* Ti3CP [Cmcm]: ML-GGA-PBEsol shear modulus 124 GPa
* Ti2HgO [P-3m1], neutral O vacancy, O-rich: ML-r²SCAN defect formation energy 5.70 eV
* C7H14F3O3STe2 [P-1]: ML-r2SCAN+rVV10 mean electron mass 4.3 electron masses
* Zn4V2O9 [P21], N on the O site: ML-r2SCAN with HSE06 band edges (remark: further charges may be stable) transition level above valence band (0/-1) 1.29 eV
* melt-quenched amorphous SiS (atomic ratio Si:S = 21:79): ML-r2SCAN+D3 (remark: a learned potential made the glass) predicted gap without tail states 2.84 eV
* SrSnS3 [Pnma]: ML-r²SCAN bulk modulus 58 GPa
* melt-quenched amorphous Zr–Hf–La–O (16.6 at.% Zr, 13.9 at.% Hf, 3.4 at.% La and 66.1 at.% O): ML-r2SCAN with HSE06's shift (remark: a learned potential made the glass; this method failed a lab check) predicted Tauc gap 5.22 eV
* RbPt2S3 [R-3m], Cl on S's site: ML-DD-RSH-CAM (remark: further charges may be stable) transition level above valence band (0/-1) 2.07 eV
* melt-quenched amorphous Si–Ti–La–O–N (29.1 at.% Si, 4.1 at.% Ti, 3.7 at.% La, 45.4 at.% O and 17.7 at.% N): ML-HSE (remark: a learned potential made the glass) predicted gap with tail states 3.41 eV
* C2/m Ga2O3(100) on P-4m2 InGaSb2(100) [zincblende (110)]: ML-r2SCAN+rVV10 (remark: this method failed a lab check) work of separation 0.32 J/m²
* LiGaTiGeO6 [Cm], interstitial H, in the growth that favours it most: ML-r2SCAN with HSE06 band edges (remark: further charges may be stable) formation energy with Fermi level in mid gap -0.12 eV
* HgInUBr6 [P-31c]: ML-r2SCAN+U+rVV10 mean electron mass 19.8 electron masses
* two-layer IrRuSe4: ML-r2SCAN+rVV10 (remark: this method failed a lab check) work of separation 0.575 J/m²
* Al0.75In0.25P/Zn0.5625Cd0.4375S0.8125Te0.1875 heterostructure grown on GaAs(001): ML-HSE06 + spin-orbit coupling (remark: this method failed a lab check) hole barrier from the first layer into the second 0.08 eV
* Y6In5Au [Cmmm]: ML-r²SCAN predicted band gap 0.00 eV
* nickel monoaluminide (110)/rock salt-type calcium oxide (110) interface: ML-r2SCAN+rVV10 (remark: this method failed a lab check) work of separation 1.72 J/m²